ML-r2SCAN gives the neutral Se vacancy in CuMnRh4Se8 in F-43m, No. 216 (Se-rich conditions) a defect formation energy of 2.57 eV.